Output of a DFT surrogate for possibly hypothetical materials:

According to ML-r2SCAN, rhombohedral ErNb2Co9(10-14) in #166 has an E_surf of 2.38 J m⁻². According to ML-r2SCAN+U, the (10-1) surface of Li3CrV2O6 in C2/m has an E_surf of 1.15 J m⁻². According to ML-r2SCAN, tetragonal Mg2TiFe5B2(110) in #127 has an E_surf of 1.89 J m⁻². At the ML-r2SCAN level, the (100) surface plane of monoclinic GeO(SO4) in #15 shows an E_surf of 0.50 J m⁻². According to ML-r2SCAN+rVV10, the (001) surface of NdMgGe in I4/mmm has an E_surf of 0.89 J m⁻². At the ML-r2SCAN+rVV10 level, the (102) surface of Ge2TlBi2 in P4/nmm shows an E_surf of 0.44 J m⁻². At the ML-r2SCAN level, tetragonal CsPd2As4(211) in #139 shows an E_surf of 0.33 J m⁻². At the ML-r2SCAN level, triclinic SrYAgSeS2(001) in #1 shows an E_surf of 0.57 J m⁻². At the ML-r2SCAN+rVV10 level, rhombohedral TlBi2AuTe4(0001) in #166 shows an E_surf of 0.28 J m⁻². According to ML-r2SCAN, orthorhombic Rh6CuZn5(110) in #56 has an E_surf of 1.85 J m⁻². According to ML-r2SCAN, trigonal Hf2PIrRh3(10-11) in #156 has an E_surf of 2.01 J m⁻². According to ML-r2SCAN, monoclinic Sc4Ga3FeGe4C2(10-2) in #12 has an E_surf of 1.15 J m⁻².